Properties predicted by machine learning (not first-principles results):

Within ML-r2SCAN with HSE06 band edges, Li substituting for Zn (Li_Zn) in Zn₃TeS₂ [Cc, monoclinic] (defect formation energy minimized over growth conditions) (remark: further charges may be stable) is found to have a midgap formation energy of 0.00 eV.

Within ML-r2SCAN with HSE06 band edges, Ni in an interstitial position (Niᵢ) in Bi₂S₆O₂₁ [P1̄, triclinic] (defect formation energy minimized over growth conditions) (remark: further charges may be stable) is found to have a midgap formation energy of 1.64 eV.

Within ML-r2SCAN+rVV10 with HSE06 band edges, Rh on Hg's site in Hg2BeTe3 [Cmc21] (in the growth that favours it most) (remark: further charges may be stable) is found to have a midgap formation energy of 1.50 eV.

Within ML-r2SCAN with HSE06 band edges, F substituting for S (F_S) in TlTaS₃ [Pnma, orthorhombic] (defect formation energy minimized over growth conditions) (remark: further charges may be stable) is found to have a midgap formation energy of -0.21 eV.

Within an ML model of the study of a defect (r2SCAN+rVV10, against HSE06's band edges, with one trapped carrier's self-interaction removed), Sb substituting for Te (Sb_Te) in ordered Mg₀.₄Cd₀.₆Te₀.₂S₀.₈ [I4̄m2, tetragonal] (remark: further charges may be stable) is found to have a ΔHf of the defect at EF = E_VBM + Eg/2 in its most favorable growth limit of 0.80 eV.

Within ML-r2SCAN+rVV10 with HSE06 band edges, Dy substituting for Sr (Dy_Sr) in Sr₃In₂P₄ [Pnnm, orthorhombic] (defect formation energy minimized over growth conditions) (remark: further charges may be stable) is found to have a midgap formation energy of 0.54 eV.

A La-site vacancy (V_La) in Li₃LaSb₂ [P3̄m1, trigonal] (defect formation energy minimized over growth conditions) was studied in ML-r2SCAN+rVV10 with HSE06 band edges (remark: further charges may be stable), where its midgap formation energy equals 1.91 eV.

Within ML-r2SCAN with HSE06 band edges, the Si self-interstitial (Siᵢ) in Zn₂Si₃O₈ [P4₃32, cubic] (defect formation energy minimized over growth conditions) (remark: further charges may be stable) is found to have a midgap formation energy of 4.26 eV.